| Compound | Space group | System | Theory | Result |
|---|---|---|---|---|
| tetragonal Mg2RhO4(001) surface | I4_1/acd | - | ML-DFT (r2SCAN) | adsorption energy of Cl by r2SCAN -0.13 eV |
| monoclinic Cr3Zn4(111) surface | P2/m | - | an ML model of the study of adsorption in HSE06+D4 (starting from r²SCAN+rVV10's structures) | adsorption energy of CO by HSE06+D4 -1.69 eV |
| monoclinic Au3Ag6In(10-2) surface | P2_1/m | - | ML-DFT (r2SCAN) | adsorption energy of NH3 by r2SCAN -0.54 eV |
| C7H11KO9S | P-1 | (1-10) surface | an ML model of the study of adsorption in HSE06 (starting from r²SCAN's structures) | adsorption energy of F by HSE06 0.94 eV |
| SrRh2B3 | I4/mmm | (105) surface | an ML model of the study of adsorption in HSE06 (starting from r²SCAN's structures) | adsorption energy of CH3 by HSE06 -0.03 eV |
| BaMgGa2 | P-3m1 | (01-11) surface | ML-DFT (r2SCAN) | adsorption energy of S by r2SCAN -2.35 eV |
| monoclinic NiCr5S8(10-2) surface | P2/m | - | ML-RPBE | adsorption energy of S by RPBE 0.06 eV |
| orthorhombic Ce3Pd4Ge4(110) surface | Immm | - | ML-RPBE | adsorption energy of H by RPBE -0.34 eV |
| tetragonal La2Ni2Cd(211) surface | P4/mbm | - | ML-RPBE | adsorption energy of H by RPBE -0.52 eV |
| monoclinic Cs3B2(11-1) surface | C2/c | - | an ML model of the study of adsorption in HSE06+D4 (starting from r²SCAN's structures) | adsorption energy of O by HSE06+D4 -0.78 eV |
| hexagonal FeGaO2(10-10) surface | P6_3/mmc | - | ML-RPBE | adsorption energy of O by RPBE 0.59 eV |
| MgZr2C | R3m | (10-14) surface | an ML model of the study of adsorption in HSE06 (starting from r²SCAN's structures) | adsorption energy of CO by HSE06 -2.98 eV |
| tetragonal SrMg2RhZn(001) surface | P4/mmm | - | an ML model of the study of adsorption in HSE06 (starting from r²SCAN's structures) | adsorption energy of H by HSE06 -0.49 eV |
| monoclinic LaNbO4(001) surface | C2/m | - | an ML model of the study of adsorption in HSE06 (starting from r²SCAN's structures) | adsorption energy of OH by HSE06 2.30 eV |
| monoclinic C17H14O2(010) surface | Cc | - | ML-DFT (r2SCAN) | adsorption energy of H by r2SCAN 0.27 eV |
| orthorhombic La2NiV2(010) surface | Cmcm | - | an ML model of the study of adsorption in HSE06 (starting from r²SCAN+rVV10's structures) | adsorption energy of CO by HSE06 -2.05 eV |